# Learned estimates of DFT results for possibly hypothetical materials (not first-principles results)

compound & functional & remark & density [g/cm3] \\
\hline
amorphous Si84Sr10Al6 oxide & ML-r2SCAN+rVV10 & a learned potential made the glass & 2.51 \\
a-In$_{32}$Te$_{39}$S$_{29}$ & ML-r2SCAN+rVV10 & a learned potential made the glass & 5.24 \\
amorphous 50.3SiO$_2$·19.8Al$_2$O$_3$·29.9BaO & ML-r2SCAN+rVV10 & a learned potential made the glass & 3.43 \\
amorphous 58.5Al$_2$O$_3$·26SiO$_2$·11.4TiO$_2$·4.1La$_2$O$_3$ & ML-r2SCAN+rVV10 & a learned potential made the glass & 3.31 \\
amorphous Zr68Pb32 oxide & ML-r2SCAN+rVV10 & a learned potential made the glass & 6.37 \\
a-Zr$_{22}$In$_{21}$Te$_{35}$Se$_{22}$ & ML-r2SCAN+rVV10 & a learned potential made the glass & 5.67 \\
a-(ZnO)$_{0.818}$(In$_2$O$_3$)$_{0.136}$(SnO$_2$)$_{0.045}$ & ML-r2SCAN+rVV10 & a learned potential made the glass & 6.04 \\
amorphous 48.1Sc$_2$O$_3$·51.9WO$_3$ & ML-r2SCAN+rVV10 & a learned potential made the glass & 5.16 \\
a-Ge$_{49}$P$_{19}$Te$_{32}$ & ML-r2SCAN+rVV10 & a learned potential made the glass & 5.08 \\
amorphous 68ZrO$_2$·32SnO$_2$ & ML-r2SCAN+rVV10 & a learned potential made the glass & 5.81 \\
a-Nb$_{29}$P$_{30}$Se$_{41}$ & ML-r2SCAN+rVV10 & a learned potential made the glass & 4.81 \\
a-Si$_{0.58}$Ca$_{0.38}$Al$_{0.04}$O$_{0.734}$N$_{0.577}$ & ML-r2SCAN+rVV10 & a learned potential made the glass & 2.89 \\